# Learned estimates of DFT results for possibly hypothetical materials (not simulated directly)

[an ML model of a dielectric-dependent hybrid + SOC] BiLuO3/La0.5Bi0.5In0.5Y0.5O3 grown on Ba0.5Pb0.5ZrO3(001) (remark: this method failed a lab check): hole barrier from the first layer into the second = 0.26 eV
[an ML model of a dielectric-dependent hybrid + SOC] β-Al1.25Ga0.75O3/β-Al0.75Ga1.25O3 on β-In0.25Ga1.75O3(001) (remark: this method failed a lab check): hole barrier from the first layer into the second = -0.13 eV
[an ML model of a dielectric-dependent hybrid + SOC] Pb0.5Ba0.5TiO3/AgNb0.5Ta0.5O3 grown on PrScO3(001) (remark: this method failed a lab check): hole barrier from the first layer into the second = 0.12 eV
[an ML model of a dielectric-dependent hybrid + SOC] PbHfO3/KNb0.5Ta0.5O3 grown on LaLuO3(001) (remark: this method failed a lab check): hole barrier from the first layer into the second = 0.50 eV
[an ML model of a dielectric-dependent hybrid + SOC] SrHfO3/Ba0.5Sr0.5Zr0.25Hf0.75O3 grown on BaHf0.75Ti0.25O3(001) (remark: this method failed a lab check): hole barrier from the first layer into the second = -0.01 eV
[an ML model of a dielectric-dependent hybrid + SOC] Sr0.5Ba0.5TiO3/NaSb0.75Ta0.25O3 grown on SrTiO3(001) (remark: this method failed a lab check): hole barrier from the first layer into the second = 1.04 eV
[an ML model of a dielectric-dependent hybrid + SOC] CaZrO3/KNbO3 on NaSbO3(001) (remark: this method failed a lab check): hole barrier from the first layer into the second = -0.21 eV
[an ML model of a dielectric-dependent hybrid + SOC] β-Al1.5Ga0.5O3/β-Ga2O3 on β-In0.25Ga1.75O3(010) (remark: this method failed a lab check): hole barrier from the first layer into the second = -0.14 eV
[an ML model of a dielectric-dependent hybrid + SOC] SrSnO3/K0.5Ag0.5Ta0.5Sb0.5O3 grown on NdGaO3(001) (remark: this method failed a lab check): hole barrier from the first layer into the second = -0.61 eV
[an ML model of a dielectric-dependent hybrid + SOC] β-Ga1.25Al0.75O3/β-Lu2O3 grown on β-AlGaO3(−201) (remark: this method failed a lab check): hole barrier from the first layer into the second = -0.89 eV
[an ML model of a dielectric-dependent hybrid + SOC] BiScO3/Ba0.5Sr0.5Zr0.25Hf0.75O3 grown on SrSnO3(001) (remark: this method failed a lab check): hole barrier from the first layer into the second = 1.23 eV
[an ML model of a dielectric-dependent hybrid + SOC] SrHfO3/NaTaO3 grown on KTaO3(001) (remark: this method failed a lab check): hole barrier from the first layer into the second = -0.27 eV
[an ML model of a dielectric-dependent hybrid + SOC] PbHfO3/BiScO3 grown on PrScO3(001) (remark: this method failed a lab check): hole barrier from the first layer into the second = 0.08 eV
[an ML model of a dielectric-dependent hybrid + SOC] PbHfO3/SrTiO3 grown on KTaO3(001) (remark: this method failed a lab check): hole barrier from the first layer into the second = 0.49 eV
[an ML model of a dielectric-dependent hybrid + SOC] BaGe0.5Sn0.5O3/Sr0.5Ba0.5TiO3 grown on GdScO3(001) (remark: this method failed a lab check): hole barrier from the first layer into the second = -0.46 eV
[an ML model of a dielectric-dependent hybrid + SOC] KTaO3/LaAl0.75In0.25O3 on KTaO3(001) (remark: this method failed a lab check): hole barrier from the first layer into the second = -0.10 eV